{"formula": "GaHfSbO6", "sg": "P-31c", "xc": "ML-r²SCAN", "remark": "without LO-TO splitting", "maximum zone-center phonon frequency (no LO-TO splitting) [cm^-1]": 746}
{"formula": "YScSe3", "sg": "Pnma", "xc": "ML-r²SCAN", "remark": "without LO-TO splitting", "maximum zone-center phonon frequency (no LO-TO splitting) [cm^-1]": 279}
{"formula": "BiOBr monolayer/AuIn2(111) interface", "xc": "ML-r²SCAN+rVV10", "unrelaxed work of separation W_sep [J m⁻²]": 0.28}
{"formula": "Be5Zn2HgSe8", "sg": "Pmn21", "case": "300 K", "xc": "ML-r²SCAN", "lattice thermal conductivity κ_pure of isotopically pure material [W m⁻¹ K⁻¹]": 6.0}